According to an ML model of a learned potential, amorphous Si73La19Ta8 oxide has a dens. of 3.40 g/cm³. At the ML-DFT (r2SCAN) level, Ag2Au9Sn (space group P4/mmm) shows an estimated energy gap of 0.00 eV. At the ML-r2SCAN+rVV10 level, K6Se2S (space group I4/mmm) shows an estimated energy gap of 2.34 eV. According to ML-hybrid DFT (HSE06), Na₃Nb₂Sn₃O₆ (space group P-1, no. 2) has a formation energy per atom of -1.79 eV/atom. According to ML-DFT (r2SCAN), V3Co2P3N8 (space group P2/c) has an estimated energy gap of 0.00 eV. According to ML-DFT (r2SCAN), Y₄InCBi (space group Cmcm, no. 63) has a shear modulus of 43.3 GPa. At the ML-DFT (r2SCAN) level, Ho₈FeIn₃ (space group Im-3, no. 204) shows a shear modulus of 31.2 GPa. According to ML-DFT (r2SCAN), a crystalline Zr₃Mo gate electrode on a-HfSiO₄, with 7 interfacial O atoms per nm² (remark: a learned potential made the glass) has an unrelaxed work of adhesion of 2.08 J/m².